Estimates from a network trained on simulations for real and hypothetical materials (not calculations)

compound; space group; case; theory; remark; result
orthorhombic Lu2SeS2; Immm, no. 71; (010) face; ML-r²SCAN+rVV10; -; surface energy σ 0.64 J m⁻²
rhombohedral AlF3(01-12)/cubic CoAl(111) interface; -; -; ML-r²SCAN+rVV10; this method failed a lab check; work of separation (WoS) 0.90 J m⁻²
La2LiSbS5; Ima2; (100) surface, from the bulk band edges; ML-DFT (r2SCAN); -; valence band maximum below the vacuum level 5.43 eV
tetragonal Zn3Cd2Hg3Se2S6; I-42m, no. 121; at T = 300 K; ML-DFT (r2SCAN); -; kL (no isotope scattering) 1.06 W m-1 K-1
tetragonal FeRh3Al2; P4/mmm, no. 123; -; ML-DFT (r2SCAN); -; formation energy from the elements -0.86 eV atom⁻¹
Al alloyed with Ga (T = 400 K); -; -; ML-DFT (r2SCAN); -; Gibbs free energy of grain boundary segregation -0.24 eV
orthorhombic Zn10Si2Ni8N39; Aem2, no. 39; -; ML-DFT (r2SCAN); -; plasma frequency 0.71 eV
amorphous Al45Ta44Si11 oxide; -; -; ML-DFT (r2SCAN); a learned potential made the glass; estimated band gap including tail states 3.77 eV
orthorhombic MoP2(010) on a trigonal SnSe2(0001) substrate; -; -; ML-r²SCAN+rVV10 with HSE06 band edges; this method failed a lab check; electron injection barrier 0.16 eV
monoclinic LiAlHf2N4; Pc, no. 7; (121) face; ML-DFT (r2SCAN); -; surface energy σ 1.74 J m⁻²
Ca3Nb/amorphous HfO2 interface, interfacial oxygen 4.5 nm⁻²; -; -; ML-DFT (r2SCAN); "a learned potential made the glass; this method failed a lab check"; effective gate work function φm,eff 3.30 eV
hexagonal Co5Si3; P6_3/mcm, no. 193; (0001) face; ML-DFT (r2SCAN); -; workfunction 4.28 eV
Sr3MnHf3ZrO12; P41; -; ML-G0W0 with spin-orbit coupling; -; estimated energy gap 4.36 eV
ZnS0.6875Te0.3125/ZnS0.4375Se0.5625 on GaAs(001); -; -; ML-HSE06 with spin–orbit coupling; this method failed a lab check; valence band offset Ev(ZnS0.6875Te0.3125) − Ev(ZnS0.4375Se0.5625) 0.52 eV
Ni3Cr on amorphous ZrO2; -; -; ML-DFT (r2SCAN); "a learned potential made the glass; this method failed a lab check"; effective gate work function φm,eff 4.34 eV
ML BiOCl/Pd(110); -; -; ML-r²SCAN+rVV10; -; work of separation without relaxation 0.83 J m⁻²